# Surrogate-model predictions for materials that may not exist (not first-principles results)

Q: What does ML-r2SCAN give for ordered Si0.5Ge0.5AlO3 (R-3, #148)?
A: The K is 121 GPa.

Q: What does ML-r2SCAN give for the La-Al compound LaAl (Pm-3m, #221)?
A: The K is 53 GPa.

Q: What does ML-r2SCAN give for the Pd-Mn-Cu compound Pd3Mn2Cu (P4/mmm, #123)?
A: The K is 154 GPa.

Task: estimate the ML-r2SCAN result for Si2AuAl (P4/mmm).
Answer: K 103 GPa

Task: estimate the ML-r2SCAN result for Sn2Po3GeAsS3 (C2, #5).
Answer: K 22 GPa

Task: estimate the ML-r2SCAN result for the Hf-Ga-Fe-Co compound Hf13Ga3Fe2Co6 (P4/mmm, #123).
Answer: K 140 GPa

Task: estimate the ML-r2SCAN result for the La-Sr compound La2Sr3 (R-3m, #166).
Answer: K 15 GPa

Q: What does ML-r2SCAN+rVV10 give for SnSe (Pnma)?
A: The K is 29 GPa.

Task: estimate the ML-r2SCAN+rVV10 result for Ra2GeS4 (P21/m, #11).
Answer: K 32 GPa

Task: estimate the ML-r2SCAN result for Ba5Ge2As (I4/mcm, #140).
Answer: K 27 GPa

Task: estimate the ML-r2SCAN+rVV10 result for Ti2GaTe6 (titanium gallium telluride) (C2/m, #12).
Answer: K 28 GPa

Q: What does ML-r2SCAN+rVV10 give for La4YTe5 (I4/mmm)?
A: The K is 63 GPa.

Task: estimate the ML-r2SCAN result for V2TcF8 (vanadium technetium fluoride) (P-3m1, #164).
Answer: K 94 GPa

Task: estimate the ML-r2SCAN result for the Ta-Nb-Re compound TaNb2Re3 (Cmmm, #65).
Answer: K 284 GPa

Task: estimate the ML-r2SCAN result for Sr6Tb2Th2Pd8Pb3 (P4/mbm, #127).
Answer: K 56 GPa

Task: estimate the ML-r2SCAN result for the Ca-Pd-Mg compound Ca5Pd4Mg (P4/mmm, #123).
Answer: K 48 GPa

Q: What does ML-r2SCAN give for Sr6PdCu (R-3)?
A: The K is 17 GPa.

Task: estimate the ML-r2SCAN result for V6NBi (Pm-3, #200).
Answer: K 191 GPa

Q: What does ML-r2SCAN give for NaInGe (sodium indium germanide) (F-43m, #216)?
A: The K is 42 GPa.

Q: What does ML-r2SCAN give for LaCo(BO3)2 (R-3, #148)?
A: The K is 160 GPa.

Q: What does ML-r2SCAN give for Ti6C2OAg3 (C2/m, #12)?
A: The K is 148 GPa.

Task: estimate the ML-r2SCAN+U result for Ni3OF5 (Pmn21, #31).
Answer: K 127 GPa

Task: estimate the ML-r2SCAN result for Ca3Mn2N5 (Immm).
Answer: K 116 GPa

Q: What does ML-r2SCAN give for the Ni-Pd-Rh compound NiPd7Rh (P63/mcm, #193)?
A: The K is 184 GPa.